La3GeN in Pnma, #62 by ML-r2SCAN+rVV10 -> elastic constant (C33) 106 GPa
Fe2HgCaRa2F14 in C2/c, #15 by ML-r2SCAN+U -> largest atomic moment 4 μB